Neural-network predictions (not first-principles results)

[ML-HSE] layered perovskite Ta2SrLi2O7 (Cmcm, no. 63): optical dielectric constant = 4.00
[ML-HSE] orthorhombic MgBO2F (Cmc21, no. 36): optical dielectric constant = 2.26
[ML-r²SCAN] orthorhombic VCsS3 (Cmc21, no. 36): clamped-ion permittivity ε∞ computed with the r2SCAN functional = 6.02
[ML-r2SCAN and r2SCAN+rVV10] orthorhombic Ag3Nb2TaCs6O12 (P212121, no. 19): optical dielectric constant = 3.15
[ML-r2SCAN+rVV10 and HSE06] monoclinic GdK3Br6 (P21/c, no. 14): optical dielectric constant = 2.69
[ML-r²SCAN] In2MoO6 (P321): optical dielectric constant = 5.38
[ML-r2SCAN0] trigonal Cu3Co2ZnLu6O15 (P-3m1, no. 164): optical dielectric constant = 3.93
[ML-HSE] monoclinic AuAgTeSe3 (P21/m, no. 11): optical dielectric constant = 14.4
[ML-r²SCAN] orthorhombic TiLiCsTe3 (Cmcm, no. 63): clamped-ion permittivity ε∞ computed with the r2SCAN functional = 9.7
[ML-HSEsol] cubic ZnMg3Se4 (P-43m, no. 215): optical dielectric constant = 4.62
[ML-r2SCAN and r2SCAN+rVV10] Rb2SiP2 (Ibam): optical dielectric constant = 5.04
[ML-r²SCAN] orthorhombic CaLi4O3 (Imm2, no. 44): clamped-ion permittivity ε∞ computed with the r2SCAN functional = 3.02
[ML-r²SCAN] CsDySe2 (R-3m): clamped-ion permittivity ε∞ computed with the r2SCAN functional = 5.09
[ML-HSEsol] LiInSn2Se6 (Cc): optical dielectric constant = 5.83
[ML-r2SCANh] triclinic In18CdP18S (P1, no. 1): optical dielectric constant = 8.8
[ML-r2SCAN and r2SCAN+rVV10] orthorhombic PtK2N2 (Immm, no. 71): optical dielectric constant = 6.05
[ML-HSE] monoclinic C17H18O2 (P21, no. 4): optical dielectric constant = 2.77
[ML-HSE] Ba9Ca3Sc8Cu8Pt4O40 (P-3): optical dielectric constant = 4.53
[ML-HSE] La4AlMo2O12 (P-1): optical dielectric constant = 4.85
[ML-r2SCAN and r2SCAN+rVV10] monoclinic Sc2Pu2Rb4SeS7 (P21/c, no. 14): optical dielectric constant = 5.14
[ML-HSE] BaYAgTe3 (Pmm2): optical dielectric constant = 7.43
[ML-HSE] monoclinic Hf4YLa3O14 (P2/c, no. 13): optical dielectric constant = 4.06
[ML-r²SCAN] orthorhombic SnSi2As6 (Cmc21, no. 36): clamped-ion permittivity ε∞ computed with the r2SCAN functional = 12.5
[ML-r2SCAN+U and HSE06] monoclinic Pd2NaF7 (P2/m, no. 10): optical dielectric constant = 3.31
[ML-HSE] orthorhombic PbOCNF (Pnma, no. 62): optical dielectric constant = 3.47
[ML-HSE] tetragonal AlLuSrO4 (I4mm, no. 107): optical dielectric constant = 3.66
[ML-r²SCAN] tetragonal Sn4Ag2La2Te7S (P4bm, no. 100): optical dielectric constant = 18.2
[ML-r2SCANh] tetragonal Ca2BeMgS4 (I-4, no. 82): optical dielectric constant = 4.12
[ML-r2SCAN+rVV10 and HSE06] Cs2Nb3O5Cl7 (C2/c): optical dielectric constant = 3.50
[ML-HSE] monoclinic CoSr2Si2O7 (C2/c, no. 15): optical dielectric constant = 2.86
[ML-r²SCAN] triclinic Al15Ti4Zr2Na3O36 (P-1, no. 2): optical dielectric constant = 3.41
[ML-r²SCAN] tetragonal ZnCdO2 (P-4m2, no. 115): clamped-ion permittivity ε∞ computed with the r2SCAN functional = 5.93